Please note that all values here are machine-learned estimates of the indicated method's results, not actual calculations or measurements. Some random noise has been added.

The ML-predicted HSE number for the complex binding energy (neutral pair from neutral constituents, positive means attraction) of B on Be's site next to interstitial N in wurtzite BeO (P63mc) is 5.5 eV.
We consider the nearest-neighbour pair of a single Si atom replacing S and a single Mo vacancy in ML MoS2, for which the ML-predicted HSE neutral-pair binding energy (positive when the pair is more stable than its separate neutral parts) is 3.1 eV.
For the pair binding energy (neutral defects, energy cost of separating the pair) of a complex of a vacant N site and interstitial vanadium in wurtzite AlN (P6_3mc), ML-predicted HSE yields 3.3 eV.
For a fluorine interstitial defect paired with a carbon interstitial defect in θ-Al₂O₃ (C2/m), we find the ML-predicted HSE binding energy (positive if they attract) (between neutral defects) to be about 4.0 eV.
